Machine-learning estimates for real and hypothetical materials (not simulated directly):

ML-r2SCAN+rVV10 and r2SCAN run on ZnCdTeSe (Cc) finished: max. energy harvesting FoM = 0.13 GPa
ML-PBEsol+U run on FeCuInRaO5 (P4mm) finished: max. energy harvesting FoM = 5.31 GPa
ML-DFT-r2SCAN run on GaCdAgTe3 (Cm) finished: max. energy harvesting FoM = 0.09 GPa
ML-r2SCAN+rVV10 and r2SCAN run on MgSrRaP2 (Cmc21) finished: max. energy harvesting FoM = 4.62 GPa